Estimated by a model fitted to DFT

With surrogate r2SCAN+rVV10, we obtain for cubic Ar(110) on an orthorhombic Sb2S3(101) substrate an interfacial work of separation of 0.15 J/m^2.
With surrogate r2SCAN+rVV10, we obtain for trigonal SnSe2(0001) on a hexagonal ZnS(0001)A [4H polytype] substrate an interfacial work of separation of 0.19 J/m^2.
With surrogate r2SCAN+rVV10, we obtain for fcc Pb(110) on a D022 NbGa3(101) substrate an interfacial work of separation of 1.7 J/m^2.
With surrogate r2SCAN+rVV10, we obtain for cubic NbO(110) on a hexagonal Ru(10-10) substrate an interfacial work of separation of 3.11 J/m^2.
Calculations on half-Heusler LiZnN(110) on an orthorhombic antiperovskite Sr3SiO(100) substrate with surrogate r2SCAN+rVV10 yield an interfacial work of separation of 1.26 J/m^2.
Calculations on P4/mmm CuAu(001) on Pm-3m CsCl(110) with surrogate r2SCAN+rVV10 (remark: this method failed a lab check: work of separation) yield an interfacial work of separation of 0.59 J/m^2.
With surrogate r2SCAN+rVV10, we obtain for rutile RuO2(100) on a monoclinic YTaO4(001) substrate (remark: this method failed a lab check: work of separation) an interfacial work of separation of 1.21 J/m^2.
With surrogate r2SCAN+rVV10, we obtain for cubic LaH2(110) on an orthorhombic ThS2(100) substrate (remark: this method failed a lab check: work of separation) an interfacial work of separation of 1.35 J/m^2.